Estimated by a model fitted to DFT

Within ML-estimated r2SCAN+rVV10, AuZn(100) [Pm-3m] with a RuO2(110) [P4_2/mnm] overlayer is found to have a work of separation of 2.68 J/m2.

Within ML-estimated r2SCAN+rVV10, P6/mmm SrPd5(0001) on P63/mmc Ti(10-10) is found to have a work of separation of 5.24 J/m2.

Pm-3m LaZn(100) on P63/mmc Mg(10-10) was studied in ML-estimated r2SCAN+rVV10, where its work of separation equals 1.83 J/m2.

Within ML-estimated r2SCAN+rVV10, Ag2GeS3(010) [Cmc2_1] with a SnSe2(0001) [P-3m1] overlayer is found to have a work of separation of 0.31 J/m2.

Within ML-estimated r2SCAN+rVV10, BaSiF6(11-20) [R-3m] with a ZnSe(110) [F-43m] overlayer is found to have a work of separation of 0.2 J/m2.

a Pb(001)/IrO2(100) stack was studied in ML-estimated r2SCAN+rVV10 (remark: this method has passed no lab check, and failed one on pairs that react), where its work of separation equals 1.73 J/m2.

an Al(111)/PbF2(111) stack was studied in ML-estimated r2SCAN+rVV10 (remark: this method failed a lab check: a work of adhesion's change between two substrates), where its work of separation equals 0.92 J/m2.

Within ML-estimated r2SCAN+rVV10, P63/mmc Tc(0001) on P4/mmm CuAu(101) is found to have a work of separation of 3.76 J/m2.

LaCuOS(102) [P4/nmm] with a CoAl(110) [Pm-3m] overlayer was studied in ML-estimated r2SCAN+rVV10 (remark: this method failed a lab check: work of separation), where its work of separation equals 1.31 J/m2.

Within ML-estimated r2SCAN+rVV10, Fd-3m LiZn(100) on I4/mcm Ni2B(101) is found to have a work of separation of 2.89 J/m2.

Within ML-estimated r2SCAN+rVV10, ScNiSb(110) [F-43m] with a SrGa4(101) [I4/mmm] overlayer (remark: this method failed a lab check: work of separation) is found to have a work of separation of 1.76 J/m2.

Within ML-estimated r2SCAN+rVV10, P63/mmc AlTi4N3(0001) on R-3 YI3(0001) (remark: this method failed a lab check: work of separation) is found to have a work of separation of 0.74 J/m2.

P42/mmc PtS(112) on Fd-3m C(100) was studied in ML-estimated r2SCAN+rVV10, where its work of separation equals 2.23 J/m2.

Within ML-estimated r2SCAN+rVV10, Pnnm CuSe2(010) on Fd-3m LiGa(111) is found to have a work of separation of 1.94 J/m2.

CrBr3(0001) [R-3] with an AuSn(10-10) [P6_3/mmc] overlayer was studied in ML-estimated r2SCAN+rVV10 (remark: this method failed a lab check: work of separation), where its work of separation equals 0.32 J/m2.

Within ML-estimated r2SCAN+rVV10, HfO2(100) [P4_2/nmc] with a Pd7Se4(010) [P2_12_12] overlayer (remark: this method failed a lab check: work of separation) is found to have a work of separation of 1.34 J/m2.